A fitted model's guesses for real and hypothetical materials (not first-principles results).

ML-r2SCAN run on As4O6S [No. 14], (100) face finished: Ead of O using r²SCAN = 2.21 eV
ML-r²SCAN+rVV10 on a learned potential's paths run on InHfSbS5 [No. 11], Sb vacancy (Vac(Sb)) diffusion, ion charge: 3, path: the easiest finished: migration energy ΔEm = 1.23 eV